Rb3Sb2AsF18 in P-1 | ML-DFT (r2SCAN) | band-gap shift per unit pressure: -27 meV/GPa
RbB21H18 in C2 | ML-DFT (r2SCAN) | band-gap shift per unit pressure: -67 meV/GPa
Ag4K5(BO3)3 in C2/c | ML-DFT (r2SCAN) | band-gap shift per unit pressure: 41 meV/GPa
BaYAuTeO2 in Cmcm | ML-r2SCAN+rVV10 | band-gap shift per unit pressure: 33 meV/GPa
Sr5MnTe6 in C2/m | ML-r2SCAN+rVV10 | band-gap shift per unit pressure: -75 meV/GPa
LiNdO$_{2}$ in R$\bar{3}$m | ML-DFT (r2SCAN) (remark: 4f levels left out) | band-gap shift per unit pressure: -11 meV/GPa
La$_{2}$Ga$_{3}$BiO$_{9}$ in Cmmm | ML-r2SCAN+U | band-gap shift per unit pressure: 11 meV/GPa
C7H4AgNO2Se2 in P21/c | ML-r2SCAN+rVV10 | band-gap shift per unit pressure: -102 meV/GPa